Values estimated by a neural network for known or invented materials (not calculations).

At the ML-RPBE level, the (20-1) surface plane of yttrium tantalum boride (YTa44B90) [C2/m] shows an adsorption energy of atomic chlorine at the GGA-RPBE level of -1.37 eV.
At the ML-r2SCAN with HSE06 band edges level, interstitial Ho in Na3HoSb2 [P-3m1] (in the growth that favours it most) (remark: further charges may be stable) shows a formation energy (EF = Eg/2) of 1.54 eV.
At the ML model of a dielectric-dependent hybrid + spin-orbit coupling level, the SrxPb1−xHfO3 (x = 0.5)–LaxBi1−xScO3 (x = 0.5) heterointerface on a (001) BaSnO3 substrate (remark: this method failed a lab check) shows a valence-band edge of Sr0.5Pb0.5HfO3 above that of La0.5Bi0.5ScO3 of 0.09 eV.
According to ML-r2SCAN, intermetallic NiCu2Rh3 [P4/mmm] has a modulus of rigidity of 87 GPa.
At the ML-r2SCAN level, crystalline WC on amorphous SiO2 (remark: a learned potential made the glass) shows an unrelaxed W_sep of 0.63 J m-2.
At the ML-r2SCAN level, NbNi3 on BAs(001) shows an interfacial energy of 1.10 J m-2.
At the ML-r2SCAN+rVV10 level, melt-quenched amorphous Si-Al-O-N (cation ratio Si:Al = 60:40, N/(N+O) = 0.09) (remark: a learned potential made the glass) shows a tensile modulus of 102 GPa.
At the ML-r2SCAN+rVV10 level, the (31-2) surface plane of yttrium zinc nitride (YZn4N4) [C2/m] shows an E_surf of 1.07 J m-2.
According to ML-r2SCAN+rVV10 with HSE06 band edges, tungsten mononitride (10-10) (P-6m2) deposited on SrMg2Bi2(0001) (P-3m1) (remark: this method failed a lab check) has an electron injection barrier of 1.14 eV.
At the ML-r2SCAN level, Ga3Ni4Sn4Pt3Au4 [P-6] shows a heat of formation of -0.28 eV per atom.
At the ML-r2SCAN+rVV10 level, La3InPo6 [P21212] shows a heat of formation of -1.25 eV per atom.
At the ML-r2SCAN level, the interface between pentatitanium trisilicide and aluminum phosphide (001) shows an interfacial energy of 0.71 J m-2.
At the ML-r2SCAN level, Cu32GeAs7 [R-3] shows an intrinsic resistivity at 300 K of 24.1 μΩ-cm.
According to ML-r2SCAN and r2SCAN+rVV10, Cs2GeSe4 [C2/m] has an electronic part of the relative permittivity (εel) of 4.37.
At the ML-r2SCAN+rVV10 level, melt-quenched amorphous Ta–Sb–Se–S (67 at.% Ta, 4 at.% Sb, 22 at.% Se and 7 at.% S) (remark: a learned potential made the glass) shows a ΔE_form of -0.33 eV per atom.
At the ML-r2SCAN level, the (012) surface of Th5Pt4Cd [Pmmm] shows a work function φ of 3.21 eV.